{"compound": "Ge₀.₂₁Sb₀.₀₆Te₀.₇₃ glass", "method": "ML-r²SCAN+D3", "remark": "a learned potential made the glass", "form. energy [eV atom⁻¹]": 0.07}
{"compound": "AlYOxNy glass (Al:Y = 97:3, O:N = 60:40)", "method": "ML-DFT-r2SCAN", "remark": "a learned potential made the glass", "form. energy [eV atom⁻¹]": -2.32}
{"compound": "Si₀.₄₉As₀.₁₁Se₀.₄ glass", "method": "ML-r²SCAN+D3", "remark": "a learned potential made the glass", "form. energy [eV atom⁻¹]": -0.24}
{"compound": "Ge–S glass (50 at.% Ge and 50 at.% S)", "method": "ML-r²SCAN+D3", "remark": "a learned potential made the glass", "form. energy [eV atom⁻¹]": -0.18}